## AlPm2Te [Pmm2, orthorhombic]
ML-HSE results
remark: 4f levels left out
estimated Eg: 0.0 eV

## Al4CdO7 [C2/c, monoclinic]
ML-HSE results
estimated Eg: 4.9 eV

## Ti2HoLiO6 [P2_1/m, monoclinic]
ML-HSE results
remark: 4f levels left out
estimated Eg: 4.6 eV

## CoK2F6 [Fm-3m, cubic]
ML-HSE results
estimated Eg: 3.9 eV

## SnCr2Na2Se6 [C2/m, monoclinic]
ML-HSE results
estimated Eg: 1.8 eV

## GeWO4 [Pnna, orthorhombic]
ML-evGW0 results
estimated Eg: 2.7 eV

## Ba8Bi15SbO48 [P312]
ML-HSE results
estimated Eg: 2.8 eV

## InGe2NbO8 [I-4m2, tetragonal]
ML-GW (G0W0@r²SCAN) results
estimated Eg: 5.2 eV

## Cu2Ac4O7 [P2_1/c, monoclinic]
ML-HSE results
estimated Eg: 3.3 eV

## C13H17NO3S3 [P-1, triclinic]
ML-HSE results
estimated Eg: 3.3 eV

## Gd(NO3)3 [P21/c]
ML-HSE results
estimated Eg: 5.4 eV

## GaCs3O3 [Cmcm, orthorhombic]
ML-HSE results
estimated Eg: 3.9 eV

## In2CaTe4 [P4/nbm, tetragonal]
ML-HSE results
estimated Eg: 1.3 eV

## ordered K0.25Na0.75O2 [Pa-3, cubic]
ML-HSE results
estimated Eg: 2.5 eV

## In6BrCl2F12 [I4/m, tetragonal]
ML-HSE results
estimated Eg: 0.0 eV

## CaRh2O9V2 [Pnma, orthorhombic]
ML-HSE results
estimated Eg: 2.4 eV

## TiSnGeO6 [P4_2nm, tetragonal]
ML-HSE results
estimated Eg: 3.4 eV

## CuSbTe2 [P3m1]
ML-GW (G0W0@r²SCAN) results
estimated Eg: 0.5 eV

## Mg2Zn4SiAg2Se3S6 [Cm, monoclinic]
ML-HSEsol results
estimated Eg: 2.4 eV

## Bi5LaCs6O8 [Pna2_1, orthorhombic]
ML-PBE0 results
estimated Eg: 1.9 eV

## Mg7MnCdTe9 [I-4]
an ML model of an optimally tuned hybrid with spin-orbit coupling results
estimated Eg: 3.5 eV

## NdNa3Sb2Se6 [P-3m1, trigonal]
ML-HSE results
remark: 4f levels left out
estimated Eg: 1.6 eV

## Sn2TeI2 [Pnma, orthorhombic]
ML-HSE results
estimated Eg: 1.4 eV

## Be3Zn3Te4SeS [P222]
ML-HSE06+D3 results
estimated Eg: 2.7 eV